Rough figures, taken from calculations and perturbed at random

Crystal, Symmetry, Case, Theory, Result
HfO2, Pca21, "mobile interstitial As in the -1 charge state, polar orthorhombic", approximate r2SCAN, rate-limiting migration barrier (along [1 0 0]) 0.64 eV
ZrSiO4, I41/amd, "N interstitial in charge state +3, zircon-type", approximate r2SCAN, rate-limiting migration barrier (in all three dimensions) 2.68 eV